Machine-learning estimates, not calculations

Pd(111)/TiSi-terminated Ti5Si3(0001) interface by surrogate r²SCAN+rVV10 (remark: this method has passed no lab check, and failed one on pairs that react) → work of interfacial separation per unit area 4.61 J m⁻²
tetragonal MoO2(100)/hexagonal ScB2(11-20) by surrogate r²SCAN+rVV10 → interface separation energy 2.77 J m⁻²
face-centered cubic Al(111)/trigonal Ni2In3(10-10) by surrogate r²SCAN+rVV10 → interface separation energy 2.38 J m⁻²
hexagonal Be(0001)/orthorhombic CuSbS2(001) by surrogate r²SCAN+rVV10 (remark: this method failed a lab check: work of separation) → interface separation energy 0.88 J m⁻²
P63/mmc V2AlC(0001) on R-3m B6P(0001) by surrogate r²SCAN+rVV10 (remark: this method failed a lab check: work of separation) → interface separation energy 5.42 J m⁻²
tetragonal Co2B(110)/tetragonal AgYTe2(001) by surrogate r²SCAN+rVV10 (remark: this method failed a lab check: work of separation) → interface separation energy 2.05 J m⁻²
γ-Ni(111)/orthorhombic RuGa2(010) by surrogate r²SCAN+rVV10 (remark: this method failed a lab check: work of separation) → interface separation energy 3.54 J m⁻²
tetragonal ZrAl3(001)/hexagonal WS2(0001) by surrogate r²SCAN+rVV10 (remark: this method failed a lab check: work of separation) → interface separation energy 0.59 J m⁻²
cubic Mo3Ge(110)/cubic YPd3(110) by surrogate r²SCAN+rVV10 → interface separation energy 4.28 J m⁻²
rhombohedral Bi3Se4(0001)/tetragonal Ta2B(101) by surrogate r²SCAN+rVV10 → interface separation energy 2.97 J m⁻²
β-Ta2N(0001)/cubic Laves phase NdMg2(111) by surrogate r²SCAN+rVV10 → interface separation energy 3.24 J m⁻²
cubic TiNiSn(100)/3R-CuCrO2(1-102) by surrogate r²SCAN+rVV10 → interface separation energy 1.47 J m⁻²
fcc Cu(100)/orthorhombic Cu3Ge(001) by surrogate r²SCAN+rVV10 → interface separation energy 2.94 J m⁻²
pyrochlore Bi2Ir2O7(100)/cubic KCl(100) by surrogate r²SCAN+rVV10 (remark: this method failed a lab check: work of separation) → interface separation energy 0.32 J m⁻²
orthorhombic Cr3C2(001)/tetragonal ZnGa2Se4(100) by surrogate r²SCAN+rVV10 (remark: this method failed a lab check: work of separation) → interface separation energy 1.88 J m⁻²
CsCl-type HoMg(100)/NaCl-type LiI(100) by surrogate r²SCAN+rVV10 (remark: this method failed a lab check: work of separation) → interface separation energy 0.58 J m⁻²